formula; space group; functional; reflectivity (633 nm) [%]
V6Al2Ti6Li6N15; Cm; ML-DFT (r2SCAN); 44.5
Mn2HfSi2; I4/mmm; ML-DFT (r2SCAN); 52.8
Y2Ir4Ge3Sn; P-4m2; ML-DFT (r2SCAN); 51.8
Pd3BaAsP; Cmcm; ML-DFT (r2SCAN); 42.1
Ga4Pd3Th2; Cmce; ML-DFT (r2SCAN); 59.0
La4Ag3Hf; P4/mmm; ML-DFT (r2SCAN); 58.9
Pt3MnCa2Si4; P-4m2; ML-DFT (r2SCAN); 58.4
Ru4Pd6Hf5Gd5; R-3m; ML-DFT (r2SCAN); 52.7
Pt2CoV; P4/mmm; ML-DFT (r2SCAN); 63.5
La3In10Cu2Si4Ir2; P-6m2; ML-DFT (r2SCAN); 57.2
Ni8Fe17Al2Ti6; P4/nmm; ML-DFT (r2SCAN); 58.0
BiAlPd6Ba2; Pbcm; ML-DFT (r2SCAN); 52.0